Within ML-r2SCAN+U+rVV10, V2Li2Si2O9 [Pbcn] is found to have a G of 67 GPa.
Within ML-DD-RSH-CAM with spin-orbit coupling, GeSiTe3 [P-1] is found to have a predicted energy gap of 1.6 eV.
CsNaTiS3 [Cmcm] was studied in ML-r²SCAN, where its effective mass (holes) equals 1.0 m_0.
amorphous nickel-niobium-tantalum-nitrogen (57 at.% Ni, 15 at.% Nb, 11 at.% Ta and 17 at.% N) was studied in ML-r²SCAN (remark: a learned potential made the glass; the modulus is about 15% above a fully relaxed glass's), where its Young's modulus equals 147 GPa.